monoclinic Ca5PbS6 in C2/m was studied in ML-DFT-r2SCAN, where its hole density-of-states effective mass equals 3.05 m₀.

triclinic C12H11AlNO5S in P-1 was studied in ML-r2SCAN+rVV10, where its hole density-of-states effective mass equals 9.5 m₀.

triclinic Tl4Cr5O17 in P-1 was studied in ML-DFT-r2SCAN, where its hole density-of-states effective mass equals 5.5 m₀.

trigonal SrMoSbO6 in P3m1 was studied in ML-r2SCAN+U, where its hole density-of-states effective mass equals 8.5 m₀.

Within ML-r2SCAN+U, KMn(SO4)2 in R-3 is found to have a hole density-of-states effective mass of 8.8 m₀.

Within ML-DFT-r2SCAN, monoclinic RbNpO4 in P21/c is found to have a hole density-of-states effective mass of 5.5 m₀.

Within ML-r2SCAN+rVV10, trigonal NaTlRuCl6 in P312 is found to have a hole density-of-states effective mass of 7.7 m₀.

monoclinic KNaCoCl4 in P21 was studied in ML-r2SCAN+U+rVV10, where its hole density-of-states effective mass equals 8.9 m₀.

orthorhombic K2Li2ZrS4 in C222 was studied in ML-r2SCAN+rVV10, where its hole density-of-states effective mass equals 1.80 m₀.

Within ML-DFT-r2SCAN, Ac2GePd2F10 in Pmmn is found to have a hole density-of-states effective mass of 7.4 m₀.

Within ML-r2SCAN+rVV10, rhombohedral Cs3Y3ZrS8 in R-3m is found to have a hole density-of-states effective mass of 2.25 m₀.

Within ML-r2SCAN+rVV10, triclinic C12H8BrF3N2O3 in P-1 is found to have a hole density-of-states effective mass of 9.1 m₀.

Within ML-r2SCAN+U, BaGa2CrO5 in Immm is found to have a hole density-of-states effective mass of 8.5 m₀.

tetragonal C17H17O3Zn in P4/n was studied in ML-r2SCAN+rVV10, where its hole density-of-states effective mass equals 11.6 m₀.

monoclinic Hf2Co(PO4)2 in P21/c was studied in ML-r2SCAN+U, where its hole density-of-states effective mass equals 9.2 m₀.

Ba2Y3Br2N9 in Pma2 was studied in ML-DFT-r2SCAN, where its hole density-of-states effective mass equals 5.3 m₀.

Within ML-r2SCAN+U, Y3MoO7 in P212121 is found to have a hole density-of-states effective mass of 7.3 m₀.

cubic Fr2KAsBr6 in Fm-3m was studied in ML-r2SCAN+rVV10, where its hole density-of-states effective mass equals 10.4 m₀.

BeSnP2 in I-42d was studied in ML-DFT-r2SCAN, where its hole density-of-states effective mass equals 0.86 m₀.

Within ML-r2SCAN+U, tetragonal IrF2 in P42/mnm is found to have a hole density-of-states effective mass of 3.9 m₀.

Within ML-r2SCAN+U, Pr3Fe3Ni21WO31 in P212121 is found to have a hole density-of-states effective mass of 6.7 m₀.

Within ML-r2SCAN+rVV10, tetragonal Cs4Sn3H7BrF8 in I-4m2 is found to have a hole density-of-states effective mass of 7.5 m₀.

LiVRuSn in F-43m was studied in ML-DFT-r2SCAN, where its hole density-of-states effective mass equals 2.68 m₀.

monoclinic NaFeBP2O8(OH) in P21/c was studied in ML-r2SCAN+U, where its hole density-of-states effective mass equals 10.0 m₀.

Within ML-r2SCAN+rVV10, tetragonal Ca2Cd3Se5 in I-4m2 is found to have a hole density-of-states effective mass of 2.62 m₀.

ScGa4S7 in Pmn21 was studied in ML-DFT-r2SCAN, where its hole density-of-states effective mass equals 9.6 m₀.

Within ML-DFT-r2SCAN, DyAg(SeO4)2 in P-1 is found to have a hole density-of-states effective mass of 8.6 m₀.

Within ML-DFT-r2SCAN, orthorhombic KBi(SO4)Br2 in Cmcm is found to have a hole density-of-states effective mass of 5.6 m₀.

Within ML-r2SCAN+U+rVV10, V3NiCl7 in P3m1 is found to have a hole density-of-states effective mass of 12.9 m₀.

Within ML-r2SCAN+U, monoclinic Ag2ZnFeF6 in P21/c is found to have a hole density-of-states effective mass of 19.6 m₀.

monoclinic Ga3Cu2B21H24 in P2/c was studied in ML-DFT-r2SCAN, where its hole density-of-states effective mass equals 5.6 m₀.

orthorhombic InCaIO6 in Pbcm was studied in ML-DFT-r2SCAN, where its hole density-of-states effective mass equals 9.5 m₀.